ML-r2SCAN+rVV10 with HSE06 band edges predicts that orthorhombic CaZrO3(001) contacted by cubic LiTl(110) (remark: this method failed a lab check) has a φ_Bn of 1.4 eV.

ML-r²SCAN gives the (210) surface of Sn2TiO6 (space group Pnn2) an E_surf of 1.4 J/m².